Estimates, from a fitted model

# ML-estimated volume per atom [Å³]; ML-estimated shear modulus μ [gigapascals]; ML-estimated formation enthalpy [eV/atom]; ML-estimated polycrystalline bulk modulus [GPa]; ML-estimated Debye θ [K]
As7 Cu28 K1 Mn3 Te2 is 14.93 32.6 -0.11 90 249
K7Bi2B15BaO30 (R32) is 14.19 19.5 -2.48 33 324
Si2Pb3P6O25 is 12.92 37.8 -2.22 55 398
cubic B6 Fe21 Re2 (Fm-3m) is 10.44 101 -0.14 210 472
H4 O24 P6 Zn7 is 11.70 25.2 -2.15 53 384
H4 N1 O7 P2 Sc1 is 10.65 24.6 -2.06 39 454
Ge1 O7 Pr2 Zn2 is 13.35 49.8 -2.71 130 408
Y2Pd1.12Cd1.88 is 23.0 29.4 -0.62 74 226
KO2PS is 20.5 8.9 -1.96 15 240
cubic Cu2 Ga1 Nd1 (Fm-3m) is 17.79 28.2 -0.41 80 237
Ag1 P2 Sb1 Se6 is 25.2 13.0 -0.19 29 171
Cl1 Rh1 Se1 is 20.3 22.8 -0.67 41 221
H3 Mg1 Mn5 N8 Na1 S2 is 12.25 36.1 -0.43 67 430
Ag10 I3 Te4 is 25.9 10.9 -0.18 39 129
Mo3 Na1 O8 Sc1 is 11.35 71 -2.44 160 508
C6H6VO5N is 10.13 9.7 -0.65 18 321
B3Cd4RbSe9 is 25.8 11.2 -0.55 24 159
Ag1 O12 V4 Zn3 is 10.30 80 -2.13 200 534
C5H6Cl2CdI2Se2 is 18.54 4.90 -0.14 10 147
HfV is 18.12 32.4 -0.06 110 188
cubic Zn0.8Mn0.2S (F-43m) is 20.2 28.6 -1.03 73 318
Ag1 Li4 P3 Sr2 is 19.52 39.4 -0.90 47 385
Bi1.7PdPb0.3 is 24.6 19.2 -0.24 67 152
Cd1 Rb1 Te3 Y1 is 35.4 12.5 -1.21 21 151
Nd2F0.06S2.94O12 is 13.80 28.5 -2.43 59 366
Br22CuMo6Ti3 is 29.7 6.8 -0.94 13 131
In1 Ni2 S3 is 17.13 30.3 -0.55 80 281
Ca8 Fe8 O23 is 10.87 75 -2.28 150 564
Cu1 F6 Ir1 is 12.46 14.4 -1.64 32 219
Bi5 Y1 is 31.4 13.2 -0.33 45 119
BiICl8 is 29.7 5.9 -0.56 12 134
AsBr8ClO is 31.8 4.29 -0.31 9 112